These calculated values have been blurred a little, so none is exact.

The approximate r2SCAN+rVV10 with HSE06 band edges number for the conduction band discontinuity ΔEc (positive if higher in LaOBr) of 1L-LaOBr/1L-MoS₂ is about 1.8 eV.
Method: approximate r2SCAN+rVV10 with HSE06 band edges; property: conduction band discontinuity ΔEc (positive if higher in ScOBr); structure: 1L-ScOBr/1L-SnO; value: -1.1 eV.
Applied to 1L-LaOCl/1L-HfNCl, approximate r2SCAN+rVV10 with HSE06 band edges gives the conduction band discontinuity ΔEc (positive if higher in LaOCl) as about 2.01 eV.
For 1L-CdPSe₃/1L-MoS₂, we find the approximate r2SCAN+rVV10 with HSE06 band edges conduction band discontinuity ΔEc (positive if higher in CdPSe₃) to be 0.4 eV.
We report the approximate r2SCAN+rVV10 with HSE06 band edges conduction band discontinuity ΔEc (positive if higher in In₂Se₃-tet) for 1L-In2Se3-tet/1L-PtTeS (remark: unreliable, as it has next to no gap) as 1.0 eV.
